Approximate values from a learned model for materials that may not exist:

Ge0.1875Si0.8125/silicon, (001) orientation, at the in-plane lattice constant of Si0.5Ge0.5 by ML-HSE06+SOC (remark: this method failed a lab check) => hole barrier from the first layer into the second 0.09 eV
Y2O3 (C2/m), point defect N(O) by ML-HSE06 (remark: further charges may be stable) => transition level above valence band (+1/0) 1.67 eV
Gd17BiO27 (P3) by ML-r²SCAN => estimated band gap 3.22 eV
Si2Bi2BO8 (Pmc21) by ML-r²SCAN => shear modulus 50 GPa
non-crystalline Se50Si30Te20 by ML-r²SCAN+rVV10 (remark: a learned potential made the glass) => Young's modulus 12.9 GPa
C9Fe2N8 (C2/m) by ML-r²SCAN => mean electron effective mass 7.3 electron masses
monolayer MoSi2N4 on TiSe2 by ML-r²SCAN+rVV10 => unrelaxed work of separation 0.29 J/m²
amorphous Y83Al9Hf8 oxide by ML-r²SCAN+rVV10 (remark: a learned potential made the glass) => density 5.37 g/cm³